Task: estimate the ML-r2SCAN with HSE06 band edges result for B(Ge) in Ge(TeO3)2 in P2_1/c, #14 (in the growth that favours it most) (remark: further charges may be stable).
Answer: formation energy with Fermi level at valence band top (charge -1) 3.82 eV